According to ML-r²SCAN, AcNd₃Hf₂Cd₂Te₁₂ [Imm2, No. 44] has a r2SCAN electronic dielectric constant of 10.
According to ML-r²SCAN, K₂Hg₂SiS₅ [P2₁, No. 4] has an ε∞ of 4.7.
At the ML-HSE06 level, the copper indium oxide CuIn₂O₄ [Imma, No. 74] shows an ε∞ of 4.3.
According to ML-r²SCAN, the thallium neptunium zirconium selenide Tl₂Np₂ZrSe₆ [C2/m, No. 12] has an ε∞ of 9.
According to ML-HSE06, MgSF₆ [Fm3̄m, No. 225] has an ε∞ of 2.1.
At the ML-r²SCAN level, ordered OsAs₁.₅P₀.₅ [Pm, No. 6] shows an ε∞ of 18.
At the ML-HSE06 level, Ac2Ti4O11 [C2/c] shows an ε∞ of 4.4.
According to ML-PBEsol+U, Li₈CrGeO₈ [Cmcm, No. 63] has an ε∞ of 3.4.